# ML estimates

monoclinic Ba3O16P4Sc2 (P21/c)
functional: ML-r²SCAN
CBM effective mass: 19.6 m_e